Surrogate-model predictions

Task: estimate the ML-r2SCAN+rVV10 result for cubic Ta (110)/SiO2 (001) [I-42d] (remark: this method failed a lab check: work of separation).
Answer: work of separation 2.76 J/m²